Machine-learning estimates, not calculations

Task: estimate the ML-HSE06 result for a N_S-Beᵢ pair in 2H-MoS₂.
Answer: association energy (energy released on pairing) for neutral defects 2.67 eV

Task: estimate the estimated HSE06 result for a Ga_O-Ti_Hf pair in ordered Hf₀.₅Zr₀.₅O₂ in Pc (alloy in an ordered configuration).
Answer: association energy (energy released on pairing) for neutral defects 1.21 eV